At the ML-r2SCAN level, Y₃Hg₂Cu intermetallic in Cmmm, No. 65 shows a volume-normalized absorption cross section of a small nanosphere in water (400–700 nm) of 19.8 μm²/μm³.

At the ML-r²SCAN+rVV10 level, the strontium palladium antimonide SrPdSb in P6₃/mmc, No. 194 shows a volume-normalized absorption cross section of a small nanosphere in water (400–700 nm) of 28.8 μm²/μm³.

According to ML-r2SCAN, the cobalt silicide Co₃Si in Pnma, No. 62 has a volume-normalized absorption cross section of a small nanosphere in water (400–700 nm) of 15.5 μm²/μm³.

At the ML-r2SCAN level, Ir2Si3 in P63/mmc shows a volume-normalized absorption cross section of a small nanosphere in water (400–700 nm) of 17.9 μm²/μm³.

At the ML-r2SCAN level, SrMg₂Pd₂Fe₂ intermetallic in R3̄m, No. 166 shows a volume-normalized absorption cross section of a small nanosphere in water (400–700 nm) of 23.3 μm²/μm³.

At the ML-r2SCAN level, Lu₅Mg₂₄ intermetallic in I4̄3m, No. 217 shows a volume-normalized absorption cross section of a small nanosphere in water (400–700 nm) of 13.3 μm²/μm³.

According to ML-r2SCAN, La₂CuGa₃Al₄ intermetallic in P4̄m2, No. 115 has a volume-normalized absorption cross section of a small nanosphere in water (400–700 nm) of 11.5 μm²/μm³.

At the ML-r2SCAN level, La3Y3Si2Ni4Ru3 in P31m shows a volume-normalized absorption cross section of a small nanosphere in water (400–700 nm) of 14.6 μm²/μm³.

According to ML-r2SCAN, the hafnium beryllium boride Hf₂BeB₆ in Pbam, No. 55 has a volume-normalized absorption cross section of a small nanosphere in water (400–700 nm) of 15.0 μm²/μm³.

At the ML-r2SCAN level, Sc3CuZn2 in P4/mmm shows a volume-normalized absorption cross section of a small nanosphere in water (400–700 nm) of 19.9 μm²/μm³.

According to ML-r2SCAN, CaLa2In10Ga5Rh6 in Immm has a volume-normalized absorption cross section of a small nanosphere in water (400–700 nm) of 15.5 μm²/μm³.

At the ML-r2SCAN level, the strontium copper phosphide SrCu₂P₄ in Fddd, No. 70 shows a volume-normalized absorption cross section of a small nanosphere in water (400–700 nm) of 8.07 μm²/μm³.

According to ML-r²SCAN+rVV10, Ba2Ca2BiSnSe in R-3m has a volume-normalized absorption cross section of a small nanosphere in water (400–700 nm) of 12.2 μm²/μm³.

According to ML-r2SCAN, WNi₄Ag intermetallic in F4̄3m, No. 216 has a volume-normalized absorption cross section of a small nanosphere in water (400–700 nm) of 10.9 μm²/μm³.

At the ML-r²SCAN+rVV10 level, Pu₄GeBi₂MoSe₂ in I4/mcm, No. 140 shows a volume-normalized absorption cross section of a small nanosphere in water (400–700 nm) of 15.0 μm²/μm³.

At the ML-r2SCAN level, CaScRhZn₂ intermetallic in C2/m, No. 12 shows a volume-normalized absorption cross section of a small nanosphere in water (400–700 nm) of 20.8 μm²/μm³.

At the ML-r2SCAN level, Ba3Mg2Ge4Pt2Au3 in R-3m shows a volume-normalized absorption cross section of a small nanosphere in water (400–700 nm) of 19.9 μm²/μm³.

At the ML-r2SCAN level, MgZn₂Ni₂BiO in I4̄m2, No. 119 shows a volume-normalized absorption cross section of a small nanosphere in water (400–700 nm) of 15.5 μm²/μm³.

According to ML-r2SCAN, La₁₁Ga₆Co₂Ag₆Sn₉ in Cmme, No. 67 has a volume-normalized absorption cross section of a small nanosphere in water (400–700 nm) of 14.6 μm²/μm³.

At the ML-r2SCAN level, Ti₂VCu intermetallic in P4/mmm, No. 123 shows a volume-normalized absorption cross section of a small nanosphere in water (400–700 nm) of 13.0 μm²/μm³.

According to ML-r2SCAN, the yttrium aluminum silicide Y₃Al₃Si₂ in Cmcm, No. 63 has a volume-normalized absorption cross section of a small nanosphere in water (400–700 nm) of 14.0 μm²/μm³.

At the ML-r2SCAN level, TaPdB in Cmcm shows a volume-normalized absorption cross section of a small nanosphere in water (400–700 nm) of 11.5 μm²/μm³.

According to ML-r2SCAN, the niobium molybdenum germanide Nb₂MoGe₂ in P4/mbm, No. 127 has a volume-normalized absorption cross section of a small nanosphere in water (400–700 nm) of 12.5 μm²/μm³.

According to ML-r2SCAN, Zr3GeCN in Pmm2 has a volume-normalized absorption cross section of a small nanosphere in water (400–700 nm) of 15.9 μm²/μm³.